# Approximate values from a learned model for materials that may not exist (not calculations)

ML-r²SCAN+rVV10 with HSE06 band edges gives TiS₃(001) contacted by Zr₂InN(0001) (remark: this method failed a lab check) an E_c − E_F at the interface of -0.04 eV.
ML-r²SCAN+rVV10 with HSE06 band edges gives Fm-3m NiSi2(110) on Pmn21 Cu3AsS4(110) (remark: this method failed a lab check) an E_c − E_F at the interface of 0.40 eV.
ML-r²SCAN+rVV10 with HSE06 band edges gives MgGeAs₂(100) contacted by TaP(103) (remark: this method failed a lab check) an E_c − E_F at the interface of 0.96 eV.
ML-r²SCAN+rVV10 with HSE06 band edges predicts that AgGaSe₂(101) contacted by MoP(101̄0) (remark: this method failed a lab check) has an E_c − E_F at the interface of 0.42 eV.
ML-r²SCAN+rVV10 with HSE06 band edges gives Ca₂Sn(100) contacted by V₂C(010) (remark: this method failed a lab check) an E_c − E_F at the interface of 0.14 eV.
ML-r²SCAN+rVV10 with HSE06 band edges gives KErS₂(101̄4) contacted by Na(100), lattice match 2 (remark: this method failed a lab check; 4f levels left out) an E_c − E_F at the interface of 0.28 eV.
ML-r²SCAN+rVV10 with HSE06 band edges predicts that KTaO₃(100) contacted by Mo(110) (remark: this method failed a lab check) has an E_c − E_F at the interface of -0.09 eV.
ML-r²SCAN+rVV10 with HSE06 band edges gives Ca₃PN(110) contacted by A15 W(110) (remark: this method failed a lab check) an E_c − E_F at the interface of 0.52 eV.
ML-r²SCAN+rVV10 with HSE06 band edges predicts that MgS(100) contacted by Au(111) (remark: this method failed a lab check) has an E_c − E_F at the interface of 1.99 eV.
ML-r²SCAN+rVV10 with HSE06 band edges predicts that orthorhombic CaSnO₃(001) contacted by CoSn₂(110) (remark: this method failed a lab check) has an E_c − E_F at the interface of 0.69 eV.
ML-r²SCAN+rVV10 with HSE06 band edges gives AlNbO₄(110) contacted by PtSe₂(0001) (remark: this method failed a lab check) an E_c − E_F at the interface of 2.10 eV.
ML-r²SCAN+rVV10 with HSE06 band edges gives GaSb(110) contacted by Ta₅N₆(0001) (remark: this method failed a lab check) an E_c − E_F at the interface of 0.50 eV.
ML-r²SCAN+rVV10 with HSE06 band edges gives Mg₄Nb₂O₉(0001) contacted by Zr₃Te(110) (remark: this method failed a lab check) an E_c − E_F at the interface of 0.55 eV.
ML-r²SCAN+rVV10 with HSE06 band edges gives LuNiSb(110) contacted by ThTe(110) (remark: this method failed a lab check) an E_c − E_F at the interface of 0.19 eV.
ML-r²SCAN+rVV10 with HSE06 band edges predicts that NdScO₃(100) contacted by Cr₂AlC(0001) (remark: this method failed a lab check; 4f levels left out) has an E_c − E_F at the interface of 1.90 eV.
ML-r²SCAN+rVV10 with HSE06 band edges gives P4/mmm Ba2Nb5O9(001) on C2/m As2Te3(001) (remark: this method failed a lab check) an E_c − E_F at the interface of 0.04 eV.
ML-r²SCAN+rVV10 with HSE06 band edges predicts that P-6m2 WN(10-12) on Fm-3m MgO(100), fit 2 (remark: this method failed a lab check) has an E_c − E_F at the interface of 2.75 eV.
ML-r²SCAN+rVV10 with HSE06 band edges gives SrMg₂Bi₂(0001) contacted by FeCo(110) (remark: this method failed a lab check) an E_c − E_F at the interface of 0.33 eV.
ML-r²SCAN+rVV10 with HSE06 band edges gives AlN(112̄0) contacted by Bi(0001), lattice match 3 (remark: this method failed a lab check) an E_c − E_F at the interface of 3.13 eV.
ML-r²SCAN+rVV10 with HSE06 band edges gives Fm-3m Pb(110) on C2/m AlNbO4(001) (remark: this method failed a lab check) an E_c − E_F at the interface of 0.50 eV.
ML-r²SCAN+rVV10 with HSE06 band edges gives Fd-3m YNi2(111) on P63/m Ba4Ta2O9(0001) (remark: this method failed a lab check) an E_c − E_F at the interface of 0.66 eV.
ML-r²SCAN+rVV10 with HSE06 band edges gives RbTbS₂(101̄1) contacted by HgIn(011̄2) (remark: this method failed a lab check; 4f levels left out) an E_c − E_F at the interface of 0.75 eV.
ML-r²SCAN+rVV10 with HSE06 band edges predicts that Ag₃PS₄(100) contacted by HoHg(100) (remark: this method failed a lab check; 4f levels left out) has an E_c − E_F at the interface of 0.81 eV.
ML-r²SCAN+rVV10 with HSE06 band edges gives SrO(100) contacted by MnSb(101̄0) (remark: this method failed a lab check) an E_c − E_F at the interface of 3.43 eV.
ML-r²SCAN+rVV10 with HSE06 band edges predicts that P4/mmm MnGa(001) on Fm-3m SrSe(100), fit 2 (remark: this method failed a lab check) has an E_c − E_F at the interface of 0.53 eV.
ML-r²SCAN+rVV10 with HSE06 band edges predicts that Fm-3m Ag(100) on I-42d CuGaSe2(103) (remark: this method failed a lab check) has an E_c − E_F at the interface of 0.67 eV.
ML-r²SCAN+rVV10 with HSE06 band edges predicts that Ta₃N₅(001) contacted by LaRh₂(110) (remark: this method failed a lab check) has an E_c − E_F at the interface of 0.27 eV.
ML-r²SCAN+rVV10 with HSE06 band edges predicts that Y₃Al₅O₁₂(100) contacted by PtSi(011) (remark: this method failed a lab check) has an E_c − E_F at the interface of 2.01 eV.
ML-r²SCAN+rVV10 with HSE06 band edges predicts that CaPdF₆(112̄0) contacted by Ru(101̄0) (remark: this method failed a lab check) has an E_c − E_F at the interface of 0.80 eV.
ML-r²SCAN+rVV10 with HSE06 band edges gives P₂O₅(100) contacted by Rh(110) (remark: this method failed a lab check) an E_c − E_F at the interface of 1.05 eV.
ML-r²SCAN+rVV10 with HSE06 band edges gives CdCN₂(011̄2) contacted by NbIr(101) (remark: this method failed a lab check) an E_c − E_F at the interface of 1.62 eV.
ML-r²SCAN+rVV10 with HSE06 band edges predicts that Fm-3m Ni(111) on F-43m AlP(100) (remark: this method failed a lab check) has an E_c − E_F at the interface of 1.10 eV.